Estimated by a model fitted to DFT

1. AlN (P63mc), Mn migration by the interstitial mechanism, wurtzite, charge +2: ML-predicted r2SCAN migration barrier 1.96 eV
2. α-Al2O3, 1NN complex of the Mg-on-Al substitution with Li at a site normally held by Al: surrogate HSE06 (remark: shallow levels aren't counted) transition level above valence band (0/-1) 1.17 eV